Properties predicted by machine learning for known or invented materials

We ran ML-r2SCAN+U on SrLuMn2O6 (space group Cm) and found that its θD is 521 K. We ran ML-DFT-r2SCAN on BaMgZnHgF8 (space group P2_1/c, monoclinic) and found that its mh* (∥ c) is 12.0 m0. When HfRuRhIn (space group F-43m, cubic) is calculated with ML-DFT-r2SCAN, the Poisson's ratio is 0.281. When an aluminum-on-zinc substitution in ordered Mg0.125Zn0.875O (space group Cm, monoclinic) (defect formation energy minimized over growth conditions) is calculated with ML-r2SCAN with HSE06 band edges (remark: further charges may be stable), the formation energy at the VBM for charge state 0 is 0.35 eV. When ordered Cu3In0.75Al0.25 (space group P4/mmm, tetragonal) is calculated with ML-DFT-r2SCAN, the interband ε2 at 5 eV is 6.64. We ran ML-r2SCAN with HSE06 band edges on the IrSn2/β-Ga2O3 (100) metal-semiconductor junction (remark: this method failed a lab check) and found that its Schottky barrier to the valence band is 3.59 eV. When TiW3Rh4 (space group Pm-3m, cubic) is calculated with ML-DFT-r2SCAN, the interband ε2 at 1.25 eV is 30.3. When Th2PtAu3Nb4 (space group P-4m2) is calculated with ML-DFT-r2SCAN, the spin-orbit-corrected cohesive energy E_coh is 5.67 eV per atom. We ran ML-r2SCAN+rVV10 on MgAl2Te4 (space group I-4, tetragonal) and found that its stiffness coefficient c13 is 26 GPa. We ran ML-DFT-r2SCAN on MgFeAl3 (space group Pm-3m, cubic) and found that its perceptual lightness L* is 77.7. We ran ML-r2SCAN+rVV10 on Li6ZnBr6Cl2 (space group Fm-3m) and found that its D_calc is 3.60 g/cm³. When YZr2Mn3Bi3 (space group P-3m1, trigonal) is calculated with ML-optB86b-vdW, the density of states at the Fermi level is 0.65 per eV per atom.